- monolayer GeS on In(001): ML-r2SCAN+rVV10 unrelaxed work of separation 0.46 J/m²
- SrClF (P4/nmm), S on F's site: ML-HSE06 (remark: further charges may be stable) transition level above valence band (0/-1) 3.19 eV
- NaInSe2 (I-42d, tetragonal), (110) surface plane: ML-r2SCAN+rVV10 ionization potential 5.84 eV
- ScZr3 (Pm-3m): ML-r2SCAN+rVV10 bulk modulus 83 GPa
- tetragonal Zr5Te4(110) on a fluorite-type mercuric fluoride (111) substrate: ML-r2SCAN+rVV10 with HSE06 band edges (remark: this method failed a lab check) electron barrier -0.20 eV
- In4Y2Mn3Al9 (P-3m1, trigonal), (0001) surface plane: ML-r2SCAN work function 4.24 eV
- (Ta,Ca)Ox-inserted amorphous SiO2/HfO2 (inserted cations: 75% Ta, 25% Ca): ML-r2SCAN (remark: a learned potential made the glass; this method failed a lab check; the HfO2 is largely crystalline) threshold shift -0.316 V
- YC3 (Pmc21, orthorhombic): ML-r2SCAN predicted band gap 0.00 eV
- Sr3Al2P4 (C2/c, monoclinic), Vac_Sr, in the growth limit that most favours this defect: ML-r2SCAN with HSE06 band edges (remark: further charges may be stable) formation energy with Fermi level in mid gap 1.32 eV
- gold(001)/fluorite-type thorium dioxide (111): ML-r2SCAN+rVV10 with HSE06 band edges electron barrier 3.19 eV
- Zn2TeS (Cm, monoclinic), Mn_Zn, in the growth limit that most favours this defect: ML-r2SCAN+rVV10 with HSE06 band edges (remark: further charges may be stable) formation energy with Fermi level in mid gap -0.07 eV
- W3Pt electrode on zirconia: ML-r2SCAN (remark: a learned potential made the glass; this method failed a lab check) effective work function 4.19 eV
- LaIn2Au2 (P4/nmm, tetragonal): ML-r2SCAN plasma frequency 4.82 eV
- YScGe3 (P63/mmc): ML-PBEsol shear modulus 44.3 GPa
- monolayer lead iodide contacted by ruthenium(0001): ML-r2SCAN+rVV10 with HSE06 band edges (remark: this method failed a lab check) electron barrier 0.02 eV
- SrBi6V4O20 (P-1, triclinic): ML-r2SCAN formation energy -2.11 eV/atom
- BaZrO3/SrZr0.75Sn0.25O3 on SrZr0.75Sn0.25O3(001): an ML model of a dielectric-dependent hybrid with spin–orbit coupling (remark: this method failed a lab check) electron barrier from the first layer into the second 0.84 eV
- AlMgP2 (P3m1, trigonal), (10-10) surface plane: ML-r2SCAN surface energy 0.61 J/m2
- amorphous Fe57W43 oxynitride with 44% N: ML-r2SCAN (remark: a learned potential made the glass) static dielectric constant 17.5
- CuZn(110) on YAlO3(001) (orthorhombic perovskite structure): ML-r2SCAN+rVV10 with HSE06 band edges electron barrier 3.48 eV
- junction between In0.25Ga0.75As0.1875Sb0.8125 and indium arsenide, (001) orientation, at the in-plane lattice constant of AlAs0.9375P0.0625: ML-HSE06 with spin–orbit coupling (remark: this method failed a lab check) hole barrier from the first layer into the second 0.73 eV
- C11H16O3 (C2221, orthorhombic): ML-r2SCAN+rVV10 formation energy -0.26 eV/atom
- K5Na3Mo4O16 (P1, triclinic), Vac_Na, in the growth limit that most favours this defect: ML-r2SCAN with HSE06 band edges (remark: further charges may be stable) formation energy with Fermi level in mid gap 0.59 eV
- Na3Sb3O6(PO4)2 (P21, monoclinic): ML-HSE06 predicted band gap 4.18 eV
- Cmcm CrB(111) on P63/mmc Zr(0001): ML-r2SCAN+rVV10 (remark: this method failed a lab check) work of separation 4.83 J/m²
- copper(001)/rock salt-type strontium oxide (001): ML-r2SCAN+rVV10 (remark: this method failed a lab check) work of separation 0.91 J/m²
- MgOsBi (R-3m), (10-17) surface: an ML model of the study of adsorption in HSE06 (starting from r2SCAN's structures) adsorption energy of CO by HSE06 -1.95 eV
- Ba14Zn3GaPd6 (P21/m, monoclinic), (10-2) surface plane: ML-r2SCAN work function 2.31 eV
- Ba6Sb3O2 (I4/mmm, tetragonal), (001) surface plane: ML-r2SCAN work function 3.26 eV
- 6H-Ba4Ta2O9 (P63/m, hexagonal), W_Ta: ML-r2SCAN with HSE06 band edges (remark: further charges may be stable) transition level above valence band (+1/0) 4.06 eV
- SrNb4Sn2Ge3 (P4332, cubic), (110) surface plane: ML-r2SCAN work function 3.69 eV
- YAsO3 (Pnma), As and Y on each other's sites, charge: 0: ML-r2SCAN+U energy to exchange two nearby atoms 2.44 eV